Properties predicted by machine learning for real and hypothetical materials (not simulated directly):

According to ML-r²SCAN with HSE06 band edges, CaAg on O-terminated diamond(001) (remark: this method failed a lab check) has an electron barrier of 4.28 eV.
According to ML-DFT (r2SCAN), the GaN(000-1)/Y3Si5 interface has an interface energy of 0.26 J/m².